Estimated by a model fitted to DFT

{"formula": "orthorhombic Nb5B6 (010)/hexagonal NbN (10-10)", "xc": "ML-predicted r²SCAN+rVV10", "W_sep [J/m^2]": 3.91}